# A fitted model's guesses for possibly hypothetical materials (not first-principles results)

We ran ML-r²SCAN on Cr4SiSb2 in I4/mcm, No. 140 (remark: probably metallic, and in good metals electrons carry most of the heat) and found that its κ_min is 0.9 W m⁻¹ K⁻¹.

We ran ML-r²SCAN on Tb3Cu3Ta8 in Immm, No. 71 (remark: probably metallic, and in good metals electrons carry most of the heat) and found that its κ_min is 0.59 W m⁻¹ K⁻¹.

When Ba5Si2P6 in P212121, No. 19 is calculated with ML-r²SCAN, the κ_min is 0.53 W m⁻¹ K⁻¹.

When ScPS in Pnma is calculated with ML-r²SCAN, the κ_min is 1.3 W m⁻¹ K⁻¹.

We ran ML-r²SCAN on Ca6Sc2Ti9Zn6Ga12Cu5 in P-3m1, No. 164 (remark: probably metallic, and in good metals electrons carry most of the heat) and found that its κ_min is 0.9 W m⁻¹ K⁻¹.

We ran ML-r²SCAN on Sc3Ni4P4 in Immm, No. 71 (remark: probably metallic, and in good metals electrons carry most of the heat) and found that its κ_min is 1.5 W m⁻¹ K⁻¹.

When KBa2Cu3O6 in Fmmm, No. 69 is calculated with ML-r²SCAN, the κ_min is 0.78 W m⁻¹ K⁻¹.

We ran ML-r²SCAN on TaMn2Al2Ni2Pt in F-43m, No. 216 (remark: probably metallic, and in good metals electrons carry most of the heat) and found that its κ_min is 1.0 W m⁻¹ K⁻¹.

When La2MgGa7 in P-4m2, No. 115 is calculated with ML-r²SCAN (remark: probably metallic, and in good metals electrons carry most of the heat), the κ_min is 0.61 W m⁻¹ K⁻¹.

We ran ML-r²SCAN on NdMg in Cmcm (remark: probably metallic, and in good metals electrons carry most of the heat) and found that its κ_min is 0.45 W m⁻¹ K⁻¹.

When CaRh4Zn3 in P4/mmm, No. 123 is calculated with ML-r²SCAN (remark: probably metallic, and in good metals electrons carry most of the heat), the κ_min is 0.9 W m⁻¹ K⁻¹.

When MgTa2S4 in P3m1, No. 156 is calculated with ML-r2SCAN+rVV10, the κ_min is 0.8 W m⁻¹ K⁻¹.

When C14H26Sb2O12Zn in Pmma, No. 51 is calculated with ML-r2SCAN+rVV10, the κ_min is 1.0 W m⁻¹ K⁻¹.

When HfCu4Pt in F-43m is calculated with ML-r²SCAN (remark: probably metallic, and in good metals electrons carry most of the heat), the κ_min is 1.0 W m⁻¹ K⁻¹.

We ran ML-r2SCAN+U on Sr2AgF7 in P21/c, No. 14 and found that its κ_min is 0.8 W m⁻¹ K⁻¹.

When Hf2TaTe6 in R-3m is calculated with ML-r2SCAN+rVV10 (remark: probably metallic, and in good metals electrons carry most of the heat), the κ_min is 0.33 W m⁻¹ K⁻¹.

When SmGeU in P63/mmc, No. 194 is calculated with ML-r²SCAN (remark: probably metallic, and in good metals electrons carry most of the heat), the κ_min is 0.51 W m⁻¹ K⁻¹.

When PbAl2O4 in Amm2, No. 38 is calculated with ML-r²SCAN, the κ_min is 1.0 W m⁻¹ K⁻¹.

We ran ML-r²SCAN on ZnGa2O2S2 in C2/c, No. 15 and found that its κ_min is 1.0 W m⁻¹ K⁻¹.

When CaY4Cu3O8 in Fm-3m, No. 225 is calculated with ML-r²SCAN, the κ_min is 1.1 W m⁻¹ K⁻¹.

When LiZr2TiF11 in Cmmm is calculated with ML-r2SCAN+U, the κ_min is 1.1 W m⁻¹ K⁻¹.

We ran ML-r2SCAN+U+rVV10 on KCoCl3 in P63/mmc, No. 194 and found that its κ_min is 0.47 W m⁻¹ K⁻¹.

We ran ML-r2SCAN+rVV10 on C3H5NLi3 in P21/c, No. 14 and found that its κ_min is 1.5 W m⁻¹ K⁻¹.

When ScMg3Au2 in Pmc21, No. 26 is calculated with ML-r²SCAN (remark: probably metallic, and in good metals electrons carry most of the heat), the κ_min is 0.56 W m⁻¹ K⁻¹.